Estimates, from a fitted model

ML-estimated incompressibility [GPa]:
Sr2CuReO6 (P21/c) = 130
Rb₃Sb₂Cl₉ = 14.7
Sr2MnO2Cu1.5S1.88Co0.12 (I4/mmm) = 77
Fe₂Be = 161
NbGaCa₂O₆ = 165
Co0.42Ni4Sb4.05Si7.95 = 109
Cu₃Dy₂As₃O₁₁F₅ = 70
B5GaGe2 = 126